Machine-learning estimates, not calculations

compound	functional	remark	work of separation W_sep [J m⁻²]
V2C(111) (Pbcn) deposited on CoSn(10-10) (P6/mmm)	ML-r2SCAN+rVV10	-	3.69
BeO(10−10)–Os(0001) interface	ML-r2SCAN+rVV10	this method failed a lab check: a work of adhesion's change between two substrates	1